Task: estimate the ML-r2SCAN with HSE06 band edges result for Pt5Ga3 on 3C-SiC(110) (remark: this method failed a lab check).
Answer: electron injection barrier 0.67 eV

Task: estimate the ML-r2SCAN result for Al3Se4S2 [Pnnm].
Answer: modulus of elasticity in shear 21.8 GPa

Task: estimate the ML-r2SCAN+rVV10 result for TiB₂(101̄2)/polar orthorhombic ZrO₂(110), lattice match 3 (remark: this method failed a lab check).
Answer: work of separation per unit area 2.80 J/m^2

Task: estimate the ML-r2SCAN result for tetragonal MgPt₅As [P4/mmm].
Answer: mean linear CTE at room temperature 9.9 ×10⁻⁶ K⁻¹

Q: What does ML-r2SCAN with HSE06's shift give for Si₀.₄Al₀.₂₅P₀.₁₉Ge₀.₁₆O₁.₉₇ glass (remark: a learned potential made the glass; this method failed a lab check)?
A: The estimated optical band gap (Tauc) is 5.84 eV.

Q: What does ML-r2SCAN give for glassy Co₀.₆₉Zr₀.₁₃P₀.₁₈ (remark: a learned potential made the glass; the modulus is about 15% above a fully relaxed glass's)?
A: The elastic modulus is 158 GPa.

Task: estimate the ML-r2SCAN result for monoclinic Ti₄Cu₄SiPt [C2/c].
Answer: enthalpy of formation -0.42 eV/atom

Q: What does ML-r2SCAN give for TlGe3O4 [Fm-3m] (at 300 K)?
A: The isotopically pure lattice thermal conductivity is 1.41 W m-1 K-1.

Q: What does ML-r2SCAN give for a monoclinic Mn₂Cr(LaO₃)₃(010) slab [C2/c]?
A: The DFT-r2SCAN adsorption energy of atomic hydrogen is -0.82 eV.

Q: What does ML-r2SCAN give for orthorhombic CaMgAg₆ [Pmm2]?
A: The estimated VBM–CBM gap is 0.00 eV.

Task: estimate the ML-r2SCAN+rVV10 result for NaBr(100)/OsAl₂(001) (remark: this method failed a lab check).
Answer: work of separation per unit area 0.42 J/m^2

Q: What does ML-r2SCAN+rVV10 give for triclinic Li₃Mg₁₅Sb₄Pd₁₉ [P1̄]?
A: The modulus of elasticity in shear is 34.1 GPa.